Estimates for ideal, clean interfaces

{"formula": "ZrSiS(001) [P4/nmm] grown on LuRh2(100) [Fd-3m]", "xc": "ML-predicted r2SCAN+rVV10", "work of separation [J/m²]": 2.2}
{"formula": "YB4(100) [P4/mbm] grown on YGe(001) [Cmcm]", "xc": "ML-predicted r2SCAN+rVV10", "work of separation [J/m²]": 2}
{"formula": "Co2MnSi(110) [Fm-3m] grown on MgBr2(0001) [P-3m1]", "xc": "ML-predicted r2SCAN+rVV10", "remark": "this method failed a lab check: work of separation", "work of separation [J/m²]": 0.3}
{"formula": "P4/mmm TaRu(101) on Fd-3m TiW(110) [bcc (110)]", "xc": "ML-predicted r2SCAN+rVV10", "work of separation [J/m²]": 5.7}
{"formula": "Hf(0001) [P6_3/mmc] grown on Co(10-10) [P6_3/mmc]", "xc": "ML-predicted r2SCAN+rVV10", "work of separation [J/m²]": 4.7}
{"formula": "Hf2Te(001) [C2/m] grown on LiPb(10-11) [R-3m]", "xc": "ML-predicted r2SCAN+rVV10", "work of separation [J/m²]": 1}
{"formula": "Au(111) [Fm-3m] grown on Ca2SiO4(010) [Pnma]", "xc": "ML-predicted r2SCAN+rVV10", "remark": "this method failed a lab check: work of separation", "work of separation [J/m²]": 0.7}
{"formula": "Sb(0001)–Mo-terminated Mo3Si(110) interface", "xc": "ML-predicted r2SCAN+rVV10", "remark": "this method has passed no lab check, and failed one on pairs that react", "work of separation [J/m²]": 3.1}